Estimates, from a fitted model

# ML-estimated second-order elastic constant C11 [GPa]; ML-estimated highest phonon frequency [cm⁻¹]; ML-estimated melting point [K]
YSi2Ni2C is 264 650 1700
Sn7Er6O23 is 332 760 2200
B1.4SiMo5Pt0.6 is 439 550 2300
Ba3Ta2Cd0.98Ni0.02O9 is 238 840 2200
Cd2Si is 107 210 850
TaMn is 380 250 2300